About these data: all values are estimated by a machine-learned model of the named method and are neither calculated nor measured. Some random noise has been added.

Density functional theory with ML-predicted r2SCAN puts the interface segregation energy for one N atom in an interstitial position at the plane of contact between Sc and Ge(111) (remark: an idealized interface) at about -4.61 eV.
This section concerns a defect pair in zinc-blende ZnSe with the Pd interstitial next to Nb substituting for Zn, whose binding energy (cost of moving the two defects far apart, all species neutral) in ML-predicted HSE06 is 1.54 eV.
For reference, the ML-predicted r2SCAN segregation energy per dopant atom for Bi substituting for Si at the boundary between SiGe(001) and a film of V3Ge (remark: an idealized interface) is -1.9 eV.
Using ML-predicted r2SCAN, we find that the solute segregation energy (energy with the dopant at its preferred interface site less that with it in the semiconductor) for the Zr interstitial at the interface between NbSi2 and SiGe(001) (remark: an idealized interface) is -2.6 eV.
ML-predicted r2SCAN puts the energy of segregation (dopant at the optimal interface site minus dopant in the semiconductor) for the PtGe2/Si(110) interface with the Se-on-Si substitution (remark: an idealized interface) at -2.6 eV.
For the C_O substitutional defect and Re at a site normally held by Zr side by side in monoclinic ZrO2, we find the ML-predicted HSE06 neutral-pair binding energy to be 3.18 eV.
